AgSn4 in #68 by ML-r2SCAN -> shear elastic modulus 11.4 GPa